1. RuB [Pnma]: ML-r²SCAN vibrational free energy (1000 K) -198 meV/atom